These calculated values have been blurred a little, so none is exact

monoclinic hafnium oxide (P21/c), Zr substitutional on Hf next to a Zr substitutional on Hf / approximate DFT-HSE06 / pairing energy (Zr_Hf^0 + Zr_Hf^0 ⇌ (Zr_Hf–Zr_Hf)^0, positive = bound) 0.1 eV